Estimates from a network trained on simulations:

ML-DFT-r2SCAN run on Sr2Ag6Sn (P-3m1, no. 164), neutral V(Sr), Sr-rich finished: formation energy = 2.45 eV
ML-HSE06+D3 run on ErScTe3 (R3m, no. 160), neutral V(Te), Te-rich finished: formation energy = 3.50 eV
ML-DFT-r2SCAN run on ordered AgTa0.5Nb0.5O3 (P21212, no. 18), neutral V(Ta), Ta-rich finished: formation energy = 14.04 eV
ML-DFT-r2SCAN run on BONH2 (Cc, no. 9), neutral V(O), O-rich finished: formation energy = 5.50 eV
ML-DFT-r2SCAN run on Fe5SiB2 (I4/mcm, no. 140), neutral V(Si), Si-rich finished: formation energy = 2.28 eV
ML-DFT-r2SCAN run on MgSiTeO6 (P-31c), neutral Mg vacancy, Mg-rich finished: formation energy = 11.22 eV
ML-DFT-r2SCAN run on FeNb2O7 (P-1), neutral O vacancy, O-rich finished: formation energy = 0.91 eV
ML-DFT-r2SCAN run on Na6YSc4SnS12 (P-1), neutral S vacancy, S-rich finished: formation energy = 2.30 eV
ML-r2SCAN+rVV10 run on Cu2CdSnO4 (I-42m), neutral Sn vacancy, Sn-rich finished: formation energy = 5.14 eV
ML-r2SCAN+rVV10 run on LaAuSb2 (P4/nmm, no. 129), neutral V(La), La-rich finished: formation energy = 5.08 eV
ML-DFT-r2SCAN run on K2Mo3O10 (C2/c, no. 15), neutral V(O), O-rich finished: formation energy = 3.50 eV
ML-DFT-r2SCAN run on Li17Pb15N16 (I-43m, no. 217), neutral V(N), N-rich finished: formation energy = -0.15 eV
ML-r2SCAN+U run on NiTa2O6 (Pbcn), neutral Ni vacancy, Ni-rich finished: formation energy = 5.50 eV
ML-r2SCAN+rVV10 run on Sr3Hg2S19 (P4/mmm, no. 123), neutral V(S), S-rich finished: formation energy = 0.05 eV
ML-DFT-r2SCAN run on Sc4Ag2PtAl (P4/mmm, no. 123), neutral V(Pt), Pt-rich finished: formation energy = 3.37 eV
ML-DFT-r2SCAN run on MgPtBi (F-43m, no. 216), neutral V(Bi), Bi-rich finished: formation energy = 2.44 eV
ML-DFT-r2SCAN run on Tb4Zr3O12 (P-1, no. 2), neutral V(Zr), Zr-rich finished: formation energy = 15.63 eV
ML-r2SCAN+rVV10 run on KReO4 (I41/a), neutral O vacancy, O-rich finished: formation energy = 4.29 eV
ML-DFT-r2SCAN run on BaAu3GaAl (Cmcm, no. 63), neutral V(Al), Al-rich finished: formation energy = 1.31 eV
ML-DFT-r2SCAN run on Tl2ScPuS4 (P2/m, no. 10), neutral V(S), S-rich finished: formation energy = 3.74 eV
ML-DFT-r2SCAN run on TaMnIr2 (P4/mmm, no. 123), neutral V(Mn), Mn-rich finished: formation energy = 2.29 eV
ML-DFT-r2SCAN run on Ba2Zr2Zn6CoW (I4/mmm, no. 139), neutral V(Ba), Ba-rich finished: formation energy = 1.98 eV
ML-DFT-r2SCAN run on Na2Cu2B12O21 (C2/c, no. 15), neutral V(Cu), Cu-rich finished: formation energy = 3.89 eV
ML-DFT-r2SCAN run on EuSc8CdGe2Pt7 (I4/mmm, no. 139), neutral V(Pt), Pt-rich finished: formation energy = 2.06 eV
ML-DFT-r2SCAN run on RaGd2O4 (Pnma, no. 62), neutral V(O), O-rich finished: formation energy = 6.75 eV
ML-DFT-r2SCAN run on CaMgSn6 (P4/mmm, no. 123), neutral V(Mg), Mg-rich finished: formation energy = 0.55 eV
ML-r2SCAN+rVV10 run on K9Ag3As2Br6 (R-3m, no. 166), neutral V(Br), Br-rich finished: formation energy = 4.39 eV
ML-DFT-r2SCAN run on NaZnN (P63mc, no. 186), neutral V(N), N-rich finished: formation energy = 1.51 eV
ML-DFT-r2SCAN run on Ti5C4N (Immm), neutral C vacancy, C-rich finished: formation energy = 0.67 eV
ML-r2SCAN+rVV10 run on ordered Mg0.5Cd0.5Te (I-42d, no. 122), neutral V(Mg), Mg-rich finished: formation energy = 4.23 eV
ML-DFT-r2SCAN run on Bi3ZrNb2O11 (Pnnn, no. 48), neutral V(O), O-rich finished: formation energy = 3.92 eV
ML-r2SCAN+U run on AgMnVO4 (Imma, no. 74), neutral Vac(O), O-rich finished: formation energy = 3.56 eV